| Compound | Symmetry | Case | Method | Remark | Result |
|---|---|---|---|---|---|
| Lu₃GaO₆ | Cmc2₁, #36 | - | ML-r2SCAN | - | static εr 13.4 |
| GaP₀.₀₆₂₅As₀.₉₃₇₅/Al₀.₈₁₂₅Ga₀.₁₈₇₅As₀.₅P₀.₅ heterojunction, coherently strained to (110)-oriented GaAs | - | - | ML-HSE06 + spin-orbit coupling | this method failed a lab check | Ev(GaAs₀.₉₃₇₅P₀.₀₆₂₅) - Ev(Al₀.₈₁₂₅Ga₀.₁₈₇₅As₀.₅P₀.₅) 0.62 eV |
| NaAgTe4 | P212121 | Na vacancy, in the growth that favours it most | ML-r2SCAN+rVV10 with HSE06 band edges | further charges may be stable | E_form (EF at midgap) 0.26 eV |
| Zr₃GeAl | Cmmm, #65 | (021) slab | ML-r2SCAN | - | vacuum work function 3.80 eV |
| melt-quenched amorphous arsenic-antimony-selenium (21 at.% As, 9 at.% Sb and 70 at.% Se) | - | - | ML-r2SCAN+D3 | a learned potential made the glass | E_form -0.02 eV per atom |
| Cs3P4 | R-3c | - | ML-r2SCAN | - | mh 4.4 m0 |
| ordered Zn₀.₇₅Hg₀.₂₅S | P-43m, #215 | - | ML-r2SCAN0 | - | ion-clamped dielectric constant 5.52 |
| Al₃Ni₃BiO₁₀ | P-3m1, #164 | - | ML-r2SCAN+U and HSE06 | - | ion-clamped dielectric constant 4.08 |
| W₅Si₃ deposited on AlGaN₂(000-1) | - | - | ML-r2SCAN | - | areal energy density of the interface 1.89 J m⁻² |
| Sr₂CaSnS₄ | P2/m, #10 | - | ML-r2SCAN and r2SCAN+rVV10 | - | ion-clamped dielectric constant 5.80 |
| K₃NpO₄(OH)₂·3H₂O | C2/c, #15 | - | ML-r2SCAN | - | ion-clamped dielectric constant 2.65 |
| NaBeGaTe₃ | Cc, #9 | V_Na center | an ML model of the study of a defect (r2SCAN+rVV10, against HSE06's band edges) | further charges may be stable | defect formation energy (DFE) with EF at the center of the band gap, under defect-favoring growth conditions -0.02 eV |